# Output of a DFT surrogate for materials that may not exist (not calculations)

amorphous silicon aluminum boron oxide (Si0.64Al0.21B0.15O1.82) by ML-r2SCAN with HSE06's shift (remark: a learned potential made the glass; this method failed a lab check) => estimated optical gap E_opt from Tauc extrapolation 7.1 eV
amorphous SiCaBAlON (18.8 at.% Si, 11.4 at.% Ca, 8.7 at.% B, 6.9 at.% Al, 17.9 at.% O and 36.3 at.% N) by ML-r2SCAN with HSE06's shift (remark: a learned potential made the glass; this method failed a lab check) => estimated optical gap E_opt from Tauc extrapolation 4.6 eV
amorphous Hf56Ni40Zr4 oxide by ML-r2SCAN with HSE06's shift (remark: a learned potential made the glass; this method failed a lab check) => estimated optical gap E_opt from Tauc extrapolation 4.7 eV
amorphous aluminum silicon magnesium oxide (Al0.44Si0.37Mg0.19O1.59) by ML-r2SCAN with HSE06's shift (remark: a learned potential made the glass; this method failed a lab check) => estimated optical gap E_opt from Tauc extrapolation 5.9 eV